ScPtSb (scandium platinum antimonide) (F-43m); ML-r2SCAN; maximum shear piezoelectric response d_shear 2.0 pC/N
BaCoTeO6 (C2); ML-r2SCAN+U and HSE06; maximum shear piezoelectric response d_shear 9 pC/N
ZnGaInTeSe3 (P1); ML-r2SCAN+rVV10 and r2SCAN; maximum shear piezoelectric response d_shear 6 pC/N
Sr3Ge6TeSe8 (I-4m2); ML-r2SCAN; maximum shear piezoelectric response d_shear 27 pC/N
Cu6SiWS8 (P6_3mc); ML-r2SCAN; maximum shear piezoelectric response d_shear 1.0 pC/N
Cu2InAlSe4 (copper indium aluminum selenide) (I-4); ML-r2SCAN; maximum shear piezoelectric response d_shear 3.1 pC/N
ZnMo2O6 (P1); ML-r2SCAN; maximum shear piezoelectric response d_shear 27 pC/N
AgMg2InSe4 (silver magnesium indium selenide) (I-42m); ML-r2SCAN+rVV10 and r2SCAN; maximum shear piezoelectric response d_shear 11 pC/N
Tl2HgSnTe4 (I-42m); ML-r2SCAN+rVV10 and r2SCAN; maximum shear piezoelectric response d_shear 18 pC/N
AgCsTeS (I2_12_12_1); ML-r2SCAN; maximum shear piezoelectric response d_shear 12 pC/N
AgInGeTe4 (I-4); ML-r2SCAN+rVV10 and r2SCAN; maximum shear piezoelectric response d_shear 11 pC/N
CaLaMgRuO6 (Pc); ML-r2SCAN and HSE06; maximum shear piezoelectric response d_shear 2.6 pC/N